ML estimates for materials that may not exist (not simulated directly).

We ran ML-r²SCAN on the GeO$_{2}$ (010) surface [Pbca, orthorhombic] (from the bulk band edges) and found that its E$_{vac}$ − E$_{CBM}$ is 5.64 eV.
We ran ML-HSE06 on the Nb$_{2}$BaO$_{4}$ (010) surface [Pbcm, orthorhombic] (from the bulk band edges) and found that its E$_{vac}$ − E$_{CBM}$ is 0.43 eV.
We ran ML-r²SCAN on the (010) surface of BAl2P3 [Cc] (from the bulk band edges) and found that its E$_{vac}$ − E$_{CBM}$ is 4.03 eV.
When the NaSiB$_{6}$ (001) surface [Cmce, orthorhombic] (from the bulk band edges) is calculated with ML-HSE06, the E$_{vac}$ − E$_{CBM}$ is 2.92 eV.
When the NbAlBeMgN$_{4}$ (010) surface [Pc, monoclinic] (from the bulk band edges) is calculated with ML-HSE06, the E$_{vac}$ − E$_{CBM}$ is 1.39 eV.
We ran ML-HSE06 on the Pa$_{2}$SrO$_{6}$ (101) surface [Pnma, orthorhombic] (from the bulk band edges) and found that its E$_{vac}$ − E$_{CBM}$ is 1.84 eV.
When the (10-14) surface of Rb2Ba3Mg8InP9 [R-3m] (from the bulk band edges) is calculated with ML-HSE06, the E$_{vac}$ − E$_{CBM}$ is 2.16 eV.
When the (210) surface of Ca4Te3Se [P-4m2] (from the bulk band edges) is calculated with ML-r2SCAN+rVV10, the E$_{vac}$ − E$_{CBM}$ is 2.52 eV.
When the (001) surface of Ca2ZnZrO6 [P21/c] (from the bulk band edges) is calculated with ML-r2SCAN+U, the E$_{vac}$ − E$_{CBM}$ is 3.80 eV.
We ran ML-r2SCAN+rVV10 on the ZnCd$_{2}$Te$_{3}$ (33-1) surface [Cc, monoclinic] (from the bulk band edges) and found that its E$_{vac}$ − E$_{CBM}$ is 4.11 eV.
We ran ML-r²SCAN on the Al$_{12}$Ra$_{3}$Si$_{9}$B$_{2}$O$_{42}$ (20-3) surface [Cm, monoclinic] (from the bulk band edges) and found that its E$_{vac}$ − E$_{CBM}$ is 2.06 eV.
We ran ML-r2SCAN+rVV10 on the (100) surface of Cs4MgBi2 [P21/c] (from the bulk band edges) and found that its E$_{vac}$ − E$_{CBM}$ is 1.28 eV.
We ran ML-HSE06 on the IrGaInO$_{6}$ (131) surface [C2/m, monoclinic] (from the bulk band edges) and found that its E$_{vac}$ − E$_{CBM}$ is 5.88 eV.
When the NdKSe$_{2}$O$_{8}$ (010) surface [C2/m, monoclinic] (from the bulk band edges) is calculated with ML-HSE06 (remark: 4f levels left out), the E$_{vac}$ − E$_{CBM}$ is 2.49 eV.
We ran ML-r²SCAN on the ScAg$_{2}$BO$_{4}$ (110) surface [I-4, tetragonal] (from the bulk band edges) and found that its E$_{vac}$ − E$_{CBM}$ is 4.09 eV.
We ran ML-HSE06 on the (110) surface of CuCa2InS4 [I-42m] (from the bulk band edges) and found that its E$_{vac}$ − E$_{CBM}$ is 2.91 eV.
When the (10-3) surface of CsBi(CO3)2 [P21] (from the bulk band edges) is calculated with ML-HSE06, the E$_{vac}$ − E$_{CBM}$ is 1.61 eV.
We ran ML-r2SCAN+rVV10 on the (1-11) surface of As8Se3S9 [P-1] (from the bulk band edges) and found that its E$_{vac}$ − E$_{CBM}$ is 4.49 eV.
When the (100) surface of BaTe [Fm-3m] (from the bulk band edges) is calculated with ML-r2SCAN+rVV10, the E$_{vac}$ − E$_{CBM}$ is 2.70 eV.
When the (101) surface of Mg3Se2S [Cc] (from the bulk band edges) is calculated with ML-r²SCAN, the E$_{vac}$ − E$_{CBM}$ is 3.13 eV.
We ran ML-r²SCAN on the Cu$_{3}$ZnO$_{4}$ (110) surface [Pm-3n, cubic] (from the bulk band edges) and found that its E$_{vac}$ − E$_{CBM}$ is 4.98 eV.
When the SnIn$_{2}$TiO$_{6}$ (11-20) surface [R3, rhombohedral] (from the bulk band edges) is calculated with ML-r2SCAN+U, the E$_{vac}$ − E$_{CBM}$ is 3.58 eV.
When the (110) surface of RbNi5BiTe2Se8 [P1] (from the bulk band edges) is calculated with ML-HSE06, the E$_{vac}$ − E$_{CBM}$ is 4.01 eV.
We ran ML-r2SCAN+rVV10 on the Si$_{12}$H$_{22}$CaO$_{14}$ (001) surface [C2, monoclinic] (from the bulk band edges) and found that its E$_{vac}$ − E$_{CBM}$ is 1.27 eV.
We ran ML-r²SCAN on the (10-1) surface of Li3Mg2PaSe6 [P21/m] (from the bulk band edges) and found that its E$_{vac}$ − E$_{CBM}$ is 3.94 eV.
When the TaFeRa$_{2}$O$_{6}$ (110) surface [Fm-3m, cubic] (from the bulk band edges) is calculated with ML-r2SCAN+U, the E$_{vac}$ − E$_{CBM}$ is 3.76 eV.
We ran ML-r²SCAN on the Cu$_{2}$Zn$_{2}$Mn$_{4}$CaO$_{9}$ (001) surface [P4/nmm, tetragonal] (from the bulk band edges) and found that its E$_{vac}$ − E$_{CBM}$ is 2.89 eV.
When the GaCdLa$_{3}$S$_{7}$ (0001) surface [P6$_{3}$, hexagonal] (from the bulk band edges) is calculated with ML-r²SCAN, the E$_{vac}$ − E$_{CBM}$ is 3.24 eV.
When the TmP$_{5}$ (11-2) surface [P2$_{1}$/m, monoclinic] (from the bulk band edges) is calculated with ML-HSE06 (remark: 4f levels left out), the E$_{vac}$ − E$_{CBM}$ is 5.01 eV.
We ran ML-r2SCAN+rVV10 on the C$_{6}$H$_{3}$B$_{3}$I$_{9}$Ag$_{3}$ (010) surface [P-1, triclinic] (from the bulk band edges) and found that its E$_{vac}$ − E$_{CBM}$ is 3.37 eV.
We ran ML-r²SCAN on the Cu$_{2}$BaRb$_{3}$B$_{8}$ClO$_{16}$ (100) surface [P2$_{1}$/c, monoclinic] (from the bulk band edges) and found that its E$_{vac}$ − E$_{CBM}$ is 3.21 eV.
When the RhSi (100) surface [P2$_{1}$3, cubic] (from the bulk band edges) is calculated with ML-r²SCAN, the E$_{vac}$ − E$_{CBM}$ is 4.33 eV.